ML-r2SCAN+rVV10 predicts that ML arsenene contacted by CoSi2(110) has an ideal work of separation (unrelaxed) of 1.3 J/m2.